Machine-learning estimates for possibly hypothetical materials

Calculations on RbTlAg2Sn2As4S10 (P-1) with ML-r2SCAN meta-GGA yield a cohesive energy of 3.2 eV/atom.
With ML-r2SCAN meta-GGA, we obtain for DyMoPd (I4mm) a Young's modulus of 133 GPa.
With ML-r2SCAN meta-GGA, we obtain for SnSiF6 (Fm-3m) an elastic constant (C12) of 31 GPa.
Calculations on Cs2KAu3As2 (R-3m) with ML-r2SCAN+rVV10 yield a distance to the next valence band of 0.02 eV.
Calculations on CuCoSiS4 (Imma) with ML-r2SCAN meta-GGA yield an elastic constant (C12) of 55 GPa.
With ML-r2SCAN+rVV10 with HSE06 band edges, we obtain for R-3m CuAlO2(01-12) on Fdd2 PdF4(110), fit 2 a conduction offset (film less substrate) of 1.8 eV.
Calculations on Y5PtIn2 (Pbam) with ML-r2SCAN meta-GGA yield a reflectance (650 nm) of 55 %.
With ML-r2SCAN meta-GGA, we obtain for WAgZn2 (P4/mmm) a reflectance (550 nm) of 52 %.
Calculations on MgPt3Cu2 (P4/mmm) with ML-r2SCAN meta-GGA yield a Young's modulus of 168 GPa.
Calculations on In5Re7Si8Ni2Pt6 (Cmc21) with ML-r2SCAN meta-GGA yield a highest plasma frequency of 2.2 eV.
Calculations on BaLa2MgCo (P4/mmm) with ML-r2SCAN+rVV10 yield a wavelength (dip in reflectance) of 506 nm.
Calculations on LiUCl6 (C2/m) with ML-r2SCAN+rVV10 shifted to the HSE06 gap yield an efficiency of an ideal solar cell 0.5 μm thick by direct absorption of 0 %.